Machine-learning estimates, not calculations

crystal  functional  remark  W_sep [J/m²]
TiAl-terminated Ti3AlN(001) covered by Pb(001)  ML-estimated r2SCAN+rVV10  this method has passed no lab check, and failed one on pairs that react  1.51
YGa2(0001)/HfB2(0001) stack  ML-estimated r2SCAN+rVV10  -  4.12